# Predictions of a model fitted to DFT (not calculations)

According to ML-r²SCAN+rVV10, ordered SnTe₀.₂₅Se₀.₇₅ (Cmc2₁) has a direction-averaged coefficient of linear thermal expansion (CLTE) at 300 K of 13 ppm/°C. According to ML-r²SCAN+rVV10, ZrTeSeS₃ (Pm) has a predicted VBM–CBM gap of 0.9 eV. At the ML-r2SCAN level, the (010) surface of AgZn3BiO5 (Cm) shows an ionization potential (IP) of 5.2 eV. At the ML-r²SCAN+rVV10 level, KZr₄In₃ (P4̄m2) shows a predicted VBM–CBM gap of 0.0 eV. At the ML-r2SCAN level, one hydrogen and one nitrogen atom with their lattice sites swapped in C₁₆H₂₀N₄O₄ (P1̄) (charge: 0) shows a formation energy of a close antisite pair of 1.3 eV. According to ML-r2SCAN, a dilute Si solute in Rh (Fm-3m) has a ΔH_sol (elemental solute reference) of -1.6 eV. At the ML-r2SCAN level, Ba₄ZrO₆(011̄2) (R3̄c) (from the bulk band edges) shows an ionization potential (IP) of 2.6 eV. According to ML-r²SCAN+U, Ba₂Zr₅Cd₃F₃₀ (P4/mmm) (at T = 300 K) has a lattice thermal conductivity κ_l in the absence of isotopic disorder of 1.3 W/(m K).